BaO₈S₂Zn (#147) by ML-r²SCAN => effective mass (holes) 3 m_e